Estimated by a model fitted to DFT

We ran ML-HSE06 on a nearest-neighbor pair of interstitial Co and Zr at a Hf site in monoclinic HfO2 in P21/c and found that its binding energy (positive if they attract) (Zr_Hf(0) + Co_i(+3) → Zr_Hf–Co_i(+3)) is 0.07 eV. We ran ML-estimated HSE06 on interstitial manganese diffusion in SiC in P63mc (4H, charge +2) and found that its migration enthalpy is 2.83 eV.